I4/mcm Nb₅Si₃(110) deposited on P4₂/mnm MnF₂(100) / ML-r2SCAN+rVV10 (remark: this method failed a lab check) / work per unit area to separate the interface into two free surfaces: 1.54 J m-2
amorphous Zr40Ga37B16Si7 oxide / ML-r2SCAN+rVV10 (remark: a learned potential made the glass) / modulus of elasticity in tension: 108 GPa
Pm3̄m HfIr₃(111) deposited on Aem2 Bi₂TeO₅(100) / ML-r2SCAN+rVV10 (remark: this method failed a lab check) / work per unit area to separate the interface into two free surfaces: 1.76 J m-2
In₀.₅₆₂₅Ga₀.₄₃₇₅P–AlAs₀.₅₆₂₅P₀.₄₃₇₅ heterointerface grown on GaAs(001) / ML-HSE06 with spin–orbit coupling (remark: this method failed a lab check) / conduction band discontinuity ΔEc (positive if higher in the second layer): -0.18 eV
orthorhombic ScZr₄ (space group Imma) / ML-DFT-r2SCAN / predicted Eg: 0.00 eV
FeZr deposited on amorphous Al₂O₃ / ML-DFT-r2SCAN (remark: a learned potential made the glass) / work of adhesion Wad for rigid separation: 3.03 J m-2
BaSiN2 (space group Cmce), B on Si's site / ML-DFT-HSE06 (remark: further charges may be stable) / donor level (+1/0) above Ev: 0.44 eV
triclinic Nb₂GeW₂O₁₂ (space group P1) / ML-r2SCAN+rVV10 / compression modulus: 91 GPa